Rough figures, taken from calculations and perturbed at random

Within approximate HSE06, a complex of Mg occupying one Hf site and C occupying one O site at nearest-neighbour separation in HfZrO4 (Pc) (an ordered alloy) is found to have a -1/-2 level relative to the VBM of 3.87 eV.